Estimates, from a fitted model

Columns: ML-estimated highest zone-centre phonon frequency [cm⁻¹]; ML-estimated total thermal conductivity [W/(cm K)]; ML-estimated Debye temperature [K]
NaVSF₄ = 730, 0.014, 300
Hf₀.₇W₀.₃S₂ = 370, 0.08, 230
LiSeH = 2400, 0.036, 220
Zr₆FeGe₂ = 250, 0.11, 340
Ag2In3S8 = 370, 0.014, 220
BaLiAs = 330, 0.020, 260
H6HfO10V2 = 2600, 0.020, 360
BrFeLiO4Se = 880, 0.026, 290
Mn6Cl4O2 = 470, 0.025, 280
Zn2GaPN4 = 960, 0.12, 630
Gd₀.₂La₀.₈VO₄ = 890, 0.038, 370
LiRuNS = 750, 0.11, 390
RbVOF₄ = 1000, 0.010, 220
I₀.₆₃Sn₀.₃₇ = 120, 0.0061, 120
Nb₀.₀₂I₁.₉₈O₇ = 930, 0.043, 260
Li₂RhBr₂ = 370, 0.09, 210